Properties predicted by machine learning for real and hypothetical materials:

We ran ML-r2SCAN+rVV10 on RuK₂H₆ in Fm3̄m, #225 and found that its conduction-band effective mass is 2.0 m_0.
We ran ML-r²SCAN on CeLa₂Se₃ in Fm3̄m, #225 and found that its electrical resistivity at 300 K is 30 μΩ cm.
When the point defect V_C in Mg₅CBi₂ in C2/c, #15 is calculated with an ML model of the study of a defect (r2SCAN+rVV10, against HSE06's band edges) (remark: further charges may be stable), the defect formation energy E_f (EF at midgap, most favorable chemical potentials) is 0.9 eV.
When K2PbF4 in I-4m2 is calculated with ML-r²SCAN (remark: without LO-TO splitting), the ω_max(Γ) is 309 cm-1.
When the point defect I_Se in RuBiSe in P2₁/c, #14 (under the most favorable growth conditions for the defect) is calculated with ML-r2SCAN with HSE06 band edges (remark: further charges may be stable), the defect formation energy at mid-gap is 1.6 eV.
When amorphous Si₂₃.₃Mg₁₈.₃O₄₄.₉N₁₃.₄ is calculated with ML-r2SCAN with HSE06's shift (remark: a learned potential made the glass; this method failed a lab check), the estimated Tauc band gap is 5.3 eV.
We ran ML-r²SCAN on the (111) face of ordered Al₂.₅In₀.₅Cr₁₆Ni₄ in Pmma, #51 and found that its work function Φ is 4.2 eV.
When the point defect P_Ge in GeO₂ in P4₂/mnm, #136 is calculated with ML-r2SCAN with HSE06 band edges (remark: further charges may be stable), the E(+/0) - E_VBM is 3.8 eV.
We ran ML-r²SCAN on As₃Se₄ in R3̄m, #166 and found that its estimated energy band gap is 0.0 eV.
When Sc₄Ga₂O₉ in P3̄m1, #164 is calculated with ML-r²SCAN, the high-frequency dielectric constant ε∞ is 4.3.
We ran ML-HSE06 with spin–orbit coupling on the Al₀.₃₁₂₅Ga₀.₆₈₇₅As₀.₄₃₇₅Sb₀.₅₆₂₅–GaAs₁₋ₓSbₓ (x = 0.5) heterointerface, (001) orientation, at the in-plane lattice constant of AlAs₀.₂₅Sb₀.₇₅ (remark: this method failed a lab check) and found that its VBM of the first layer relative to the second layer is -0.1 eV.
We ran ML-r2SCAN+rVV10 on KSrCa3Co8GaSn7 in I4mm and found that its shear elastic modulus is 23 GPa.
We ran an ML model of the study of a defect (r2SCAN, against HSE06's band edges) on the point defect Cuᵢ in CaF₂ in Fm3̄m, #225 (remark: further charges may be stable) and found that its defect formation energy E_f (EF at midgap, most favorable chemical potentials) is 3.3 eV.
We ran ML-HSE06 on the (011̄2) face of GaCuO₂ in R3̄m, #166 (from the bulk band edges) and found that its ionization energy is 5.7 eV.
We ran ML-r2SCAN+rVV10 with HSE06 band edges on the rutile IrO₂(100)/orthorhombic BaTiO₃(100) contact (remark: this method failed a lab check) and found that its ΦBn is 1.2 eV.
When the (11-1) surface of LaCuO2 in P21/m is calculated with ML-r2SCAN+U+rVV10, the ionization energy is 4.5 eV.